Estimates only: a machine-learned model predicted what each named method would give, and no value below is a calculation or measurement. Some random noise has been added.

Our ML-r2SCAN estimate of the interface segregation energy for an extra tungsten atom between lattice sites at the a-Ga2O3/Ge(001) interface (remark: an idealized interface; a learned potential made the glass) is about -1.7 eV.
Entry for LaGa2 (relaxed from COD 8101139) on Si(110) with the boron interstitial at the interface (remark: an idealized interface): ML-r2SCAN dopant segregation energy (best interface site relative to the semiconductor interior, negative if the interface is preferred) = -2.9 eV.
Result for the palladium interstitial at the Si(001) face beneath a layer of Pb (remark: an idealized interface), ML-r2SCAN level, interfacial dopant segregation energy: -1.4 eV.
For interstitial silver at the interface of MgGa2 on Si(111) (remark: an idealized interface), ML-r2SCAN gives the dopant segregation energy as -2.7 eV.
The table lists the ML-r2SCAN bulk-to-interface segregation energy for substitutional beryllium placed at the CoSi2 (fluorite type)-on-Si(111) interface (remark: an idealized interface) as -1.0 eV.
Density functional theory with ML-r2SCAN puts the interface segregation energy for interstitial chlorine located at the SiGe(110)/ScSi (CrB type) boundary (remark: an idealized interface) at about -4.01 eV.
The table lists the ML-r2SCAN segregation energy (final minus initial energy as the dopant leaves the semiconductor interior for the best interface site) for interstitial fluorine at the interface of Si(111) with an overlayer of Hf5Ge3 (Mn5Si3 type) (remark: an idealized interface) as -2.1 eV.
For the Na (bcc)/SiGe(110) interface with indium substituting for Si (remark: an idealized interface), the segregation energy per dopant atom at the ML-r2SCAN level of theory is -0.6 eV.
When molybdenum at an interstitial site at the plane of contact between LaGe and SiGe(110) (remark: an idealized interface) is treated with ML-r2SCAN, the solute segregation energy (energy with the dopant at its preferred interface site less that with it in the semiconductor) is -1.6 eV.
Turning to chromium at an interstitial site in the interfacial region of Pt (fcc)/Ge(001) (remark: an idealized interface), the ML-r2SCAN interfacial segregation energy (energy at the preferred interface site, taking the semiconductor interior as zero) amounts to -2.32 eV.
Property: minimum segregation energy (interface minus semiconductor interior, at the most favourable site); system: one chromium atom in an interstitial position at the plane of contact between YPb3 and Ge(001) (remark: an idealized interface); ML-r2SCAN value: about -3.0 eV.
This section concerns germanium on the Si sublattice at the interface between Sb and Si(110) (remark: an idealized interface), whose segregation energy (final minus initial energy as the dopant leaves the semiconductor interior for the best interface site) in ML-r2SCAN is -0.1 eV.
The ML-r2SCAN value of the interfacial dopant segregation energy for an interface between a-Ho2Si2O7 and Si(001) containing an interstitial lithium atom (remark: an idealized interface; a learned potential made the glass) is -3.10 eV.
Evaluating the segregation energy (energy change on moving the dopant from inside the semiconductor to its most stable interface site) for germanium occupying one Si site at the interface of RhSn2 on Si(001) (remark: an idealized interface) with ML-r2SCAN gives about 0.3 eV.
As for the hydrogen interstitial at the plane of contact between Cu (fcc) and Ge(110) (remark: an idealized interface), the interface segregation energy (lowest-energy interface site minus semiconductor bulk site) with ML-r2SCAN comes out at -0.98 eV.
Property: segregation energy (best interface site versus semiconductor bulk, negative values favour pile-up); system: an extra zinc atom between lattice sites placed at the Cr (bcc)-on-Si(111) interface (remark: an idealized interface); ML-r2SCAN value: about -1.96 eV.
